Surrogate-model predictions

When the complex formed by arsenic replacing magnesium and aluminum replacing magnesium (As_Mg–Al_Mg) in MgO (magnesia) is calculated with ML-HSE06, the binding energy of the complex (positive if bound) for Al_Mg^{•} + As_Mg′ + 2 e⁻ ⇌ (Al_Mg-As_Mg)′′ is 1.33 eV. We ran ML-estimated HSE06 on the complex formed by phosphorus replacing hafnium and fluorine replacing oxygen (P_Hf–F_O) in ferroelectric orthorhombic hafnia and found that its binding energy of the complex (positive if bound) for F_O^{•} + P_Hf′ ⇌ (F_O-P_Hf)^{×} is 0.62 eV. We ran estimated HSE06 on the complex formed by manganese replacing gallium and manganese replacing gallium (Mn_Ga–Mn_Ga) in GaN (gallium(III) nitride) (remark: shallow levels aren't counted) and found that its acceptor ionization energy (1-/0) is 1.69 eV. When the complex formed by manganese replacing aluminum and arsenic replacing nitrogen (Mn_Al–As_N) in AlN (aluminum nitride) is calculated with surrogate HSE06 (remark: shallow levels aren't counted), the trap depth E_c − E_t (1-/0) is 2.59 eV. When the complex formed by hydrogen in an interstitial position and iron in an interstitial position (H_i–Fe_i) in Si (silicon) is calculated with ML-estimated HSE06, the binding energy of the complex (positive if bound) for Fe_i^{×} + H_i^{•} ⇌ (Fe_i-H_i)^{•} is 0.71 eV. When a vacancy of O next to interstitial Na in theta-Al2O3 in C2/m is calculated with estimated HSE06, the binding energy of the complex (positive if bound) for V_O^{×} + Na_i^{•} ⇌ (V_O-Na_i)^{•} is 0.54 eV. When the complex formed by beryllium in an interstitial position and an oxygen-site vacancy (Be_i–V_O) in alpha-quartz silicon dioxide in P3_221, trigonal is calculated with ML-HSE06, the binding energy of the complex (positive if bound) for neutral pair from neutral constituents is 0.42 eV. We ran ML-HSE06 on Au on Si's site next to F on Si's site in 3C-SiC in F-43m (remark: shallow levels aren't counted) and found that its trap depth E_c − E_t (1+/2+) is 1.82 eV. When interstitial Mn next to interstitial vanadium (V, which isn't a vacancy) in diamond-cubic Ge in Fd-3m is calculated with surrogate HSE06, the binding energy of the complex (positive if bound) for Mn_i^{×} + vanadium_i^{×} ⇌ (Mn_i-vanadium_i)^{×} is 1.12 eV. We ran estimated HSE06 on the complex formed by titanium replacing beryllium and an oxygen-on-beryllium antisite (Ti_Be–O_Be) in alpha-beryllia (remark: shallow levels aren't counted) and found that its trap depth E_c − E_t (6-/4-) is 0.06 eV. When the complex formed by vanadium in an interstitial position and boron replacing germanium in argutite (germania) is calculated with surrogate HSE06, the binding energy of the complex (positive if bound) for Fermi energy at the valence band edge is 2.05 eV. We ran surrogate r²SCAN on diffusion of interstitial molybdenum in rutile titania (+6 charge state) and found that its migration barrier is 1.24 eV. We ran ML-HSE06 on the complex formed by potassium replacing gallium and indium replacing gallium (K_Ga–In_Ga) in GaAs (gallium(III) arsenide) and found that its binding energy of the complex (positive if bound) for Fermi energy at mid-gap is -0.06 eV. When the complex formed by lithium in an interstitial position and hafnium replacing zirconium (Li_i–Hf_Zr) in monoclinic zirconium dioxide in P2_1/c, monoclinic is calculated with ML-predicted HSE06, the binding energy of the complex (positive if bound) for Hf_Zr^{×} + Li_i′ ⇌ (Hf_Zr-Li_i)′ is 0.07 eV. We ran ML-predicted HSE06 on the complex formed by tungsten replacing indium and gallium replacing phosphorus (W_In–Ga_P) in InP (indium(III) phosphide) (remark: shallow levels aren't counted) and found that its trap level E_t − E_v (0/1+) is 1 eV. When the complex formed by molybdenum replacing boron and germanium replacing boron (Mo_B–Ge_B) in BN (boron nitride) in F-43m, cubic is calculated with surrogate HSE06 (remark: shallow levels aren't counted), the trap level E_t − E_v (2-/1-) is 5.66 eV.